Estimated by a model fitted to DFT

crystal  symmetry  system  theory  binding energy (positive if they attract) (La_Hf(-1) + Co_i(0) → La_Hf–Co_i(-1)) [eV]
monoclinic HfO2  P21/c  La_Hf-Co_i pair  ML-HSE06  0.33